Surrogate-model predictions

Task: estimate the ML-predicted HSE06 result for S migration by the interstitial mechanism in HfO2 (Pca21) (polar orthorhombic, charge 0).
Answer: migration barrier 1.02 eV

Task: estimate the surrogate HSE06 result for the Au–Fe complex (Au_{Si}–Fe_{i}) in 3C-SiC (F-43m).
Answer: binding energy (positive if they attract) (Fermi level at mid-gap) 2.11 eV